{"formula": "TiO2(101) [I41/amd]/MgGeN2(100) [Pna21] interface", "xc": "ML-r²SCAN+rVV10", "remark": "this method failed a lab check", "work of separation [J/m²]": 1.68}
{"formula": "orthorhombic Tb-Pt-Ga compound TbPt2Ga", "sg": "Pnma, no. 62", "xc": "ML-r2SCAN", "remark": "4f levels left out", "estimated band gap [eV]": 0.00}
{"formula": "Pt3V deposited on a-SiO2", "xc": "ML-r2SCAN", "remark": "a learned potential made the glass", "unrelaxed work of separation [J/m²]": 0.61}
{"formula": "orthorhombic lithium gallium telluride", "sg": "Pna21, no. 33", "case": "native Te interstitial (Te(i))", "xc": "ML-r²SCAN+rVV10 with HSE06 band edges", "remark": "further charges may be stable", "transition level above valence band (+1/0) [eV]": 0.40}
{"formula": "orthorhombic magnesium iridium oxide (Mg2IrO4)", "sg": "Cmmm, no. 65", "xc": "ML-HSE06", "electronic permittivity": 4.41}
{"formula": "amorphous Al oxynitride with 5% N", "xc": "an ML model of a learned potential", "density [g/cm³]": 2.96}
{"formula": "rhombohedral potassium tin bromide (K4SnBr6)", "sg": "R-3c, no. 167", "xc": "ML-r2SCAN", "formation energy [eV per atom]": -1.64}
{"formula": "orthorhombic zirconia", "sg": "Pbca, no. 61", "case": "C substituting for O (C(O)), at the allowed chemical potentials that minimize its formation energy", "xc": "ML-r²SCAN with HSE06 band edges", "remark": "further charges may be stable", "formation energy with Fermi level in mid gap [eV]": 3.60}